To the reader: each result here is what a machine-learned model estimates the named functional would give, not a calculation or measurement. Some random noise has been added.

The bulk-to-interface transfer energy (dopant energy at the best interface site minus that in the semiconductor) for interstitial Co at the interface of Re on SiGe(110) (remark: an idealized interface), according to ML-estimated r2SCAN, is -2.07 eV.
Using ML-estimated r2SCAN, we find that the bulk-to-interface transfer energy (dopant energy at the best interface site minus that in the semiconductor) for the Ti interstitial at the Ca/Si(110) interface (remark: an idealized interface) is -0.84 eV.
According to ML-estimated r2SCAN, the segregation energy (negative when the best interface site is more stable than a site inside the semiconductor) for Ga substituting for Ge at the interface of Ge(001) with an overlayer of Er5Si3 (remark: an idealized interface) equals about -0.9 eV.
Note that the ML-estimated r2SCAN+rVV10 relaxed work of separation (cost per unit area of detaching the film, with the impurity on the more favourable face) for an interface holding 0.70 ML of Cr between Pt(111) and RuO2(100) (rutile structure) (remark: this method has passed no lab check, and failed one on pairs that react) is 3.2 J/m2.
The ML-estimated r2SCAN segregation energy (best interface site versus semiconductor bulk, negative values favour pile-up) for substitutional Se at the junction of V (bcc) and SiGe(110) (remark: an idealized interface) is -2.7 eV.
With ML-estimated HSE06, the pairing energy (isolated neutral defects minus neutral pair, positive if bound) for Br on the S sublattice adjacent to a single Cu interstitial in bulk 2H-WS2 is 0.3 eV.
For a system consisting of the Sc3Si5/SiGe(110) interface with Na at an interstitial site (remark: an idealized interface), the ML-estimated r2SCAN solute segregation energy (energy with the dopant at its preferred interface site less that with it in the semiconductor) is -1.20 eV.
Note that the ML-estimated HSE06 neutral complex binding energy for the Si-on-O substitution paired with Be at a site normally held by Ti at nearest-neighbour distance in TiO2 (I41/amd) is about 3.5 eV.
Within ML-estimated r2SCAN, the dopant segregation energy for the Pt2Si/SiGe(110) heterointerface hosting Te substituting for Si (remark: an idealized interface) comes to -1.7 eV.
For the interfacial dopant segregation energy of the amorphous Sc0.9Al0.1O1.5/Si(001) heterointerface hosting an interstitial Na atom (remark: an idealized interface; a learned potential made the glass), ML-estimated r2SCAN yields about -3.63 eV.
According to ML-estimated r2SCAN, the segregation energy (best interface site versus semiconductor bulk, negative values favour pile-up) for one C atom in place of a host Si atom at the interface between ZrGe (FeB type) and SiGe(110) (remark: an idealized interface) equals -1.0 eV.
Next is interstitial Sc in the first coordination shell of Mg on the La sublattice in La2O3, where ML-estimated HSE06 puts the neutral-pair binding energy at 5.2 eV.
The ML-estimated r2SCAN prediction for the dopant segregation energy of the ZrSi2/Ge(001) interface with P occupying one Ge site (remark: an idealized interface) is about -2.2 eV.
Applied to Pt(111) deposited over 1.6 atoms of Cr per square nanometre on SnO2(110) (rutile structure) (remark: this method failed a lab check: a work of adhesion's change between two substrates), ML-estimated r2SCAN+rVV10 gives the work of separation (relaxed, with the impurity staying on whichever surface gives the lower energy) as 1.98 J/m².
For the vacancy-centred In3V cluster in Si after capturing an interstitial C atom, we find the ML-estimated HSE06 sequential binding energy (energy with which the preformed neutral cluster holds one further neutral interstitial) to be 3.1 eV.
Result for the nearest-neighbour configuration of the Br-on-Te substitution and Ti occupying one Cd site in zinc-blende CdTe, ML-estimated HSE06 level, pair binding energy (neutral charge states, negative if unbound): 0.27 eV.
When substitutional Au on the W site immediately neighbouring C substituting for S in monolayer WS2 is treated with ML-estimated HSE06, the neutral complex binding energy is 1.6 eV.
